Estimates, from a fitted model

Columns: ML-estimated bandgap [electron-volts]; ML-estimated Debye characteristic temperature [K]; ML-estimated point of fusion [K]; ML-estimated energy of formation [eV/atom]
GeSe0.99S0.01: 1.2 221 867 -0.28
Cu2S4TiZn2: 1.6 317 1307 -0.9
HAl0.25Gd0.75O2: 6.0 430 1459 -2.8
Cd9Na6O32V8: 3.2 383 1299 -2.1
As0.94P0.06SI: 2.1 145 523 -0.18
CeHg3P3: 0.48 197 985 -0.44
Ge0.235Hf0.25O2Si0.015Sn0.25Zr0.25: 5.0 507 1984 -2.9
Cs2Pb2Br5I (Pm-3m): 2.2 119 829 -1.4
K3Nb2AsS11: 2.1 223 919 -0.9
BaNiO5Sc2: 2.3 442 2231 -3.1
Ag2As5K3Se10: 1.7 170 710 -0.45
Ca4Cu2O9Sm2: 1.8 436 1994 -2.8
KLiMoO4: 4.4 288 1036 -2.3
BaZr0.97Fe0.03O3: 3.8 534 2760 -3.6
MgO4Sr2: 3.9 433 1663 -2.7
BiLiO6Ti2: 3.3 425 1424 -2.6
BiCuOS0.51Se0.49: 0.9 262 1237 -0.76
RbZr0.06Ti0.94H4N3: 2.9 374 775 -0.60
BiNaOS: 1.5 230 1041 -1.1
Li0.5MgAg0.5P: 1.6 385 1328 -0.65
CGeN2: 3.3 466 1008 0.23
N0.07B0.93: 1.8 1291 2215 -0.19
Al3CrO6: 4.2 876 2384 -3.2
VPSe: 0.35 431 1435 -0.72
DyGdO8P2: 7.6 474 1830 -3.4
orthorhombic GaNaSe2 (No. 33): 2.9 194 1024 -1.0
orthorhombic Bi0.46Sb1.54Se2.5S0.5 (No. 62): 1.0 178 870 -0.26
FSrTeV: 1.1 243 1562 -2.2
FeGe3Rb2Se8: 1.8 171 912 -0.66
MoO0.56Te1.44: 0.8 209 1326 -0.71
Al1.9Gd0.1O3: 6.7 862 2086 -3.5
ClInS4Yb2: 2.1 247 1540 -1.8